At the ML-r²SCAN with HSE06 band edges level, Au3Cu on AlP(110) (remark: this method failed a lab check) shows an electron barrier of 1.0 eV. According to ML-r²SCAN with HSE06 band edges, PtSn2 on AlSb(110) (remark: this method failed a lab check) has an electron barrier of 1.0 eV.